crystal	space group	functional	largest longitudinal d [pC/N]
Nb2O5	Cm	ML-r²SCAN	14.2
B11Li6O22Rb5	C2	ML-r²SCAN	3.0
MnS2Zn	I-42d	ML-r²SCAN	2.0
MnO7Rb2V2	P-421m	ML-r²SCAN+U and HSE06	1.5
BCa2Cl2KO3	R32	ML-r²SCAN	2.8
K15O15Po2S3V5	R3c	ML-r²SCAN	5.1
BCeO5Sn	P31	ML-r²SCAN+U and HSE06	2.1
gamma-lithium thiophosphate	-	ML-r²SCAN	8.3
BiAs5Se2S7	Pna21	ML-r²SCAN	12.0
CsH2O4V	P21	ML-r²SCAN	10.5
O9ScZr4	P1	ML-r²SCAN and PBEsol+U	8.8
BeS2Zn	R3	ML-r²SCAN	1.0